# Surrogate-model predictions (not calculations)

When a cubic MgAg(110)/hexagonal WC(10-11) stack, fit 2 is calculated with ML-r²SCAN+rVV10 (remark: this method failed a lab check), the work of separation is 2.6 J/m².
When a monoclinic ZnSiO<sub>3</sub>(110)/sulvanite-type Cu<sub>3</sub>TaTe<sub>4</sub>(100) stack is calculated with ML-r²SCAN+rVV10 (remark: this method failed a lab check), the work of separation is 0.5 J/m².